Estimates, from a fitted model

For each compound: ML-estimated c lattice parameter [nm]; ML-estimated melting point [K]; ML-estimated mean atomic volume [Å³]; ML-estimated bulk modulus [GPa]; ML-estimated Hill shear modulus [GPa]
Zr4Co4Ge7 (space group I4/mmm) = 0.744, 1705, 15.48, 150, 87
LaSiFeF (space group P4/nmm) = 0.811, 1614, 17.37, 100, 47.8
Rb3MoClO4 (space group P4/nmm) = 0.767, 1046, 22.7, 23, 11.1
Mn12EuB6 (space group R-3m) = 0.832, 1778, 10.59, 170, 117
RbNdO4 (space group P4/nbm) = 0.879, 1299, 16.72, 52, 23.8
Nd0.2Ca0.8Co1.235Ir0.665As2 (space group I4/mmm) = 1.040, 1461, 17.34, 90, 49.4
Cs3YbF6 (space group I4/mmm) = 1.097, 1200, 22.9, 29, 14.9
CeGa3F (space group I4/mmm) = 1.232, 1253, 18.62, 80, 40.0
VAs2Li4O9 (space group P4/ncc) = 0.818, 1257, 10.92, 68, 40.1
NaTeCd (space group P63/mmc) = 0.961, 972, 29.0, 26, 11.3
Ca0.92Cs0.08Co0.898Ni0.972Sb2 (space group I4/mmm) = 0.966, 1214, 20.6, 65, 29.7
KCuBr3 (space group P63/mmc) = 0.921, 676, 28.4, 15, 6.7
NbRhS (space group P63/mmc) = 0.572, 1635, 15.11, 180, 72
CsMo3Br3I4 (space group P31c) = 1.182, 709, 35.4, 12, 6.2
LiMnFeF6 (space group P321) = 0.840, 1005, 11.61, 60, 29.2
SnRh3B2 (space group P6/mmm) = 0.4415, 1768, 12.60, 220, 96
MnBSi (space group P4/nmm) = 0.4954, 1618, 9.94, 180, 135
Na2MnGeTe4 (space group I-42m) = 0.778, 907, 29.8, 22, 9.0
Ag3SBrO4 (space group P4/nmm) = 0.765, 875, 15.84, 51, 10.1
SmGaPd (space group P6/mmm) = 0.4476, 1488, 20.3, 90, 29.7
La6H15V2ON3 (space group P-3) = 0.721, 1326, 11.88, 66, 40.9
HgGe2Se3 (space group P-3m1) = 1.117, 790, 25.3, 29, 14.1
CuSn4Ir (space group I4/mcm) = 0.851, 992, 20.6, 100, 42.0
In2Ni3.05Se0.62S0.66O0.66 (space group R-3m) = 1.606, 1206, 15.36, 100, 41.0